Approximate values from a learned model for known or invented materials.

We ran ML-DFT-r2SCAN on La4 Sb1 Si1 (F-43m) and found that its LSPR quality factor −ε′/ε″ (λ = 633 nm) is 0.2.

When Nb2Al5Ga3Fe2Pt (P4/mmm) is calculated with ML-DFT-r2SCAN, the LSPR quality factor −ε′/ε″ (λ = 633 nm) is 0.0.

We ran ML-DFT-r2SCAN on Mg3Au4Cu (P4/mmm) and found that its LSPR quality factor −ε′/ε″ (λ = 633 nm) is 1.6.

We ran ML-DFT-r2SCAN on Au6 Cu4 Mg2 Sr1 Zn7 (C2/m) and found that its LSPR quality factor −ε′/ε″ (λ = 633 nm) is 1.4.

When Mg3Th11 (Immm) is calculated with ML-DFT-r2SCAN, the LSPR quality factor −ε′/ε″ (λ = 633 nm) is 0.7.

When Cu12 Pt13 Sn2 Zn4 (Pmmn) is calculated with ML-DFT-r2SCAN, the LSPR quality factor −ε′/ε″ (λ = 633 nm) is 0.4.

We ran ML-DFT-r2SCAN on Al2 Pd1 Se3 Sn6 (C2/m) and found that its LSPR quality factor −ε′/ε″ (λ = 633 nm) is 0.1.

We ran ML-DFT-r2SCAN on Ga3 In4 Rh4 (Immm) and found that its LSPR quality factor −ε′/ε″ (λ = 633 nm) is 0.2.

We ran ML-r²SCAN+rVV10 on Ag3 Fe6 S20 Y9 (I4/mmm) and found that its LSPR quality factor −ε′/ε″ (λ = 633 nm) is 0.0.

We ran ML-DFT-r2SCAN on BaAg5Sn2 (Immm) and found that its LSPR quality factor −ε′/ε″ (λ = 633 nm) is 0.4.

When Al3 Pd2 Sr4 (C2/m) is calculated with ML-DFT-r2SCAN, the LSPR quality factor −ε′/ε″ (λ = 633 nm) is 0.7.

When Bi3 In1 O4 Sr2 (P-4m2) is calculated with ML-r²SCAN+rVV10, the LSPR quality factor −ε′/ε″ (λ = 633 nm) is 0.0.

We ran ML-r²SCAN+rVV10 on Ba2 Bi5 Cu1 Sn1 (I-4m2) and found that its LSPR quality factor −ε′/ε″ (λ = 633 nm) is 0.1.

We ran ML-DFT-r2SCAN on Ni1 Ru3 (Pmmm) and found that its LSPR quality factor −ε′/ε″ (λ = 633 nm) is 0.5.

When Cu8 La1 Zn4 (I4/mmm) is calculated with ML-DFT-r2SCAN, the LSPR quality factor −ε′/ε″ (λ = 633 nm) is 1.1.

When Ge6 P2 Pd15 Zr6 (Aea2) is calculated with ML-DFT-r2SCAN, the LSPR quality factor −ε′/ε″ (λ = 633 nm) is 0.0.

When B1 Ce10 La2 Si9 (Pmmm) is calculated with ML-DFT-r2SCAN, the LSPR quality factor −ε′/ε″ (λ = 633 nm) is 0.0.

We ran ML-DFT-r2SCAN on Ag6 Si1 Sr2 (P-3m1) and found that its LSPR quality factor −ε′/ε″ (λ = 633 nm) is 0.7.

When Au1 Rh1 Si2 (P4/mmm) is calculated with ML-DFT-r2SCAN, the LSPR quality factor −ε′/ε″ (λ = 633 nm) is 0.1.

When N3 P1 Zr4 (P6₃/mmc) is calculated with ML-DFT-r2SCAN, the LSPR quality factor −ε′/ε″ (λ = 633 nm) is 1.0.

When Ca1 Cu4 In8 (Pc) is calculated with ML-DFT-r2SCAN, the LSPR quality factor −ε′/ε″ (λ = 633 nm) is 1.0.

We ran ML-DFT-r2SCAN on Mn1 Nb1 Ni1 (Amm2) and found that its LSPR quality factor −ε′/ε″ (λ = 633 nm) is 0.1.

When As2 Ir1 Zr6 (P-62m) is calculated with ML-DFT-r2SCAN, the LSPR quality factor −ε′/ε″ (λ = 633 nm) is 0.1.

We ran ML-DFT-r2SCAN on Hf18Zr6In15Ag4Rh5 (Immm) and found that its LSPR quality factor −ε′/ε″ (λ = 633 nm) is 0.0.